All values below are estimates from a machine-learned model of what the named method would give, not calculations or measurements. Some random noise has been added.

The pairing energy (isolated neutral defects minus neutral pair, positive if bound) obtained with estimated HSE06 for Pd at an interstitial site paired with the Mo-on-Hf substitution at nearest-neighbour distance in HfO2 (Pca21) is 4.6 eV.
For the Ru(0001)/Ti-ended tetragonal perovskite-type PbTiO3(100) junction incorporating S at a coverage of 0.20 ML (remark: this method failed a lab check: a work of adhesion's change between two substrates), estimated r2SCAN+rVV10 gives the work of separation as about 0.7 J/m².
The short answer is that the estimated HSE06 neutral-state binding energy for the first-neighbour pair formed by Ge occupying one B site and Ag at an interstitial site in cubic BN is about 0.2 eV.
We report the estimated r2SCAN+rVV10 relaxed separation energy per unit area for an interface holding H at 0.38 monolayer coverage between Cr(110) and ZrO2(111) (baddeleyite structure) (remark: this method failed a lab check: a work of adhesion's change between two substrates) as 1.47 J/m2.
The estimated HSE06 number for the pair dissociation energy (energy needed to split the neutral pair into isolated neutral defects) of monolayer WSe2 with the Be_W substitutional defect sitting right next to the N-on-Se substitution is 1.0 eV.
We consider the 1NN complex of Ga at a site normally held by Si with Y at a site normally held by Si in SiGe, ordered as zinc blende (the real alloy is random), for which the estimated HSE06 neutral complex binding energy is 0.3 eV.
